According to ML-r²SCAN+rVV10, I-4 ZnIn2Te4(001) on Fm-3m TiN(100) (remark: this method failed a lab check) has a work of separation (WoS) of 0.9 J/m2.
At the ML-r²SCAN+rVV10 level, tetragonal CsAuCl$_{3}$(112)/trigonal TiS$_{2}$(0001) (remark: this method failed a lab check) shows a work of separation (WoS) of 0.2 J/m2.
According to ML-r²SCAN+rVV10, rhombohedral Sr$_{2}$NI(0001)/bixbyite Lu$_{2}$O$_{3}$(100) (remark: this method failed a lab check) has a work of separation (WoS) of 0.7 J/m2.
At the ML-r²SCAN+rVV10 level, rock-salt NbN(100)/tetragonal Hf$_{2}$Si(101) (remark: this method failed a lab check) shows a work of separation (WoS) of 2.9 J/m2.
According to ML-r²SCAN+rVV10, cubic Xe(110)/trigonal HfTe$_{2}$(0001) (remark: this method failed a lab check) has a work of separation (WoS) of 0.2 J/m2.
According to ML-r²SCAN+rVV10, Pa-3 RuTe2(111) on P63/mmc InSe(0001) (remark: this method failed a lab check) has a work of separation (WoS) of 0.3 J/m2.
At the ML-r²SCAN+rVV10 level, pyrochlore-type La$_{2}$Zr$_{2}$O$_{7}$(110)/L12 Ni$_{3}$Si(110) (remark: this method failed a lab check) shows a work of separation (WoS) of 1.7 J/m2.
At the ML-r²SCAN+rVV10 level, α-Co$_{2}$Si(001)/cubic BaNbO$_{3}$(100) (remark: this method failed a lab check) shows a work of separation (WoS) of 2.2 J/m2.
According to ML-r²SCAN+rVV10, tetragonal ZrH$_{2}$(112)/anosovite-type Ta$_{3}$N$_{5}$(110) (remark: this method failed a lab check) has a work of separation (WoS) of 2.2 J/m2.
At the ML-r²SCAN+rVV10 level, tetragonal MgF$_{2}$(100)/cubic CdF$_{2}$(111) (remark: this method failed a lab check) shows a work of separation (WoS) of 1.0 J/m2.
According to ML-r²SCAN+rVV10, body-centered cubic Ta(100)/orthorhombic AlGaN$_{2}$(100) [wurtzite (11-20)] (remark: this method failed a lab check) has a work of separation (WoS) of 3.1 J/m2.
According to ML-r²SCAN+rVV10, Pa-3 MgTe2(110) on Fm-3m HoN(100) (remark: this method failed a lab check) has a work of separation (WoS) of 0.7 J/m2.
At the ML-r²SCAN+rVV10 level, cubic SrTiO$_{3}$(100)/orthorhombic GeS(001), coincidence cell 2 (remark: this method failed a lab check) shows a work of separation (WoS) of 0.6 J/m2.
According to ML-r²SCAN+rVV10, Fm-3m VN(100) on I4/mmm Hf3Te2(001) (remark: this method failed a lab check) has a work of separation (WoS) of 0.6 J/m2.
At the ML-r²SCAN+rVV10 level, P31c Si3N4(10-10) on Fd-3m Pd13Te3(100) (remark: this method failed a lab check) shows a work of separation (WoS) of 2.3 J/m2.
According to ML-r²SCAN+rVV10, tetragonal HfH$_{2}$(101)/cubic C(111) (remark: this method failed a lab check) has a work of separation (WoS) of 5.1 J/m2.